Estimates, from a fitted model

Columns: ML-estimated high-frequency dielectric constant; ML-estimated band gap [eV]; ML-estimated melting point [K]; ML-estimated polycrystalline bulk modulus [GPa]; ML-estimated mean atomic volume [Å³ per atom]
CdFeO6Zr2 | 4.4 2.3 1855 165 12.23
CsFeO2 | 3.7 3.1 1533 59 18.61
S8SnV4 | 13 0.24 1527 77 18.09
Sn(IF6)F | 2.4 3.6 513 16.5 16.37
Ca4Al6CrO16 | 2.7 4.3 1766 80 14.84
As4Si3 | 12 1.1 1142 52 22.0
Yb0.19In0.81F3 | 2.1 5.0 1184 51 13.88
CrF17Ga2Sb | 2.2 3.6 492 20.2 13.55